Machine-learning estimates, not calculations

{"compound": "Ti3InN(111) on a Tc(0001) substrate", "method": "ML-predicted r2SCAN+rVV10", "ideal work of separation (W_sep) [J/m2]": 4.7}
{"compound": "TaGe2(0001) on a BaAgP(0001) substrate", "method": "ML-predicted r2SCAN+rVV10", "remark": "this method failed a lab check: work of separation", "ideal work of separation (W_sep) [J/m2]": 0.93}
{"compound": "Tc(0001) on a SrCaSi(001) substrate", "method": "ML-predicted r2SCAN+rVV10", "remark": "this method failed a lab check: work of separation", "ideal work of separation (W_sep) [J/m2]": 2.32}
{"compound": "Fm-3m RbCl(100) on P213 RuGe(100)", "method": "ML-predicted r2SCAN+rVV10", "ideal work of separation (W_sep) [J/m2]": 0.75}
{"compound": "Co2FeAl(110) on a CoS2(100) substrate", "method": "ML-predicted r2SCAN+rVV10", "ideal work of separation (W_sep) [J/m2]": 2.43}
{"compound": "AgTcO4(101) on a GdNbO4(110) substrate", "method": "ML-predicted r2SCAN+rVV10", "ideal work of separation (W_sep) [J/m2]": 1.42}
{"compound": "Fm-3m Al(111) on F-43m AlAs(100)", "method": "ML-predicted r2SCAN+rVV10", "remark": "this method failed a lab check: work of separation", "ideal work of separation (W_sep) [J/m2]": 1.23}
{"compound": "In(001) on a Pt2Si3(10-10) substrate", "method": "ML-predicted r2SCAN+rVV10", "ideal work of separation (W_sep) [J/m2]": 1.41}
{"compound": "C2/m In2Si2O7(010) on Fm-3m NaF(100)", "method": "ML-predicted r2SCAN+rVV10", "ideal work of separation (W_sep) [J/m2]": 0.93}
{"compound": "TbHg(110) on a Be2C(111) substrate", "method": "ML-predicted r2SCAN+rVV10", "remark": "this method failed a lab check: work of separation", "ideal work of separation (W_sep) [J/m2]": 1.38}
{"compound": "In(001) on a Zr5Si3(10-10) substrate", "method": "ML-predicted r2SCAN+rVV10", "ideal work of separation (W_sep) [J/m2]": 2.7}
{"compound": "TiO2(001) (brookite type)–Pd(001) interface", "method": "ML-predicted r2SCAN+rVV10", "remark": "this method failed a lab check: a work of adhesion's change between two substrates", "separation work [J/m2]": 1.22}
{"compound": "TiAl3(001) on a Nb3Si2(111) substrate", "method": "ML-predicted r2SCAN+rVV10", "ideal work of separation (W_sep) [J/m2]": 3.37}
{"compound": "Ho(0001) on a 1T'-MoTe2(001) substrate", "method": "ML-predicted r2SCAN+rVV10", "ideal work of separation (W_sep) [J/m2]": 1.98}
{"compound": "AgMg(110) on ScN(001) (rock salt structure)", "method": "ML-predicted r2SCAN+rVV10", "remark": "this method failed its lab check", "separation work [J/m2]": 1.03}
{"compound": "P213 CoSi(111) on P63mc GaN(10-10)", "method": "ML-predicted r2SCAN+rVV10", "remark": "this method failed a lab check: work of separation", "ideal work of separation (W_sep) [J/m2]": 2.74}
{"compound": "Hf2S(10-12) on an Ag(111) substrate", "method": "ML-predicted r2SCAN+rVV10", "ideal work of separation (W_sep) [J/m2]": 2.56}
{"compound": "MnSe(100) on a ScPtSb(110) substrate", "method": "ML-predicted r2SCAN+rVV10", "ideal work of separation (W_sep) [J/m2]": 1.11}
{"compound": "cubic La(100) on a BaSe(100) substrate", "method": "ML-predicted r2SCAN+rVV10", "remark": "this method failed a lab check: work of separation", "ideal work of separation (W_sep) [J/m2]": 0.75}
{"compound": "TiRu(110) on a Ni3C(01-12) substrate", "method": "ML-predicted r2SCAN+rVV10", "ideal work of separation (W_sep) [J/m2]": 4.56}
{"compound": "rutile-type OsO2(110)–Ag(111) interface", "method": "ML-predicted r2SCAN+rVV10", "remark": "this method has passed no lab check, and failed one on pairs that react", "separation work [J/m2]": 1.44}
{"compound": "Sn(110) on a Rh(100) substrate", "method": "ML-predicted r2SCAN+rVV10", "ideal work of separation (W_sep) [J/m2]": 3.77}
{"compound": "P4/mmm CoPt(001) on P63/mcm Ta5N6(0001)", "method": "ML-predicted r2SCAN+rVV10", "ideal work of separation (W_sep) [J/m2]": 2.95}
{"compound": "TaGe2(0001) on a cubic CuI(111)A substrate", "method": "ML-predicted r2SCAN+rVV10", "remark": "this method failed a lab check: work of separation", "ideal work of separation (W_sep) [J/m2]": 1.03}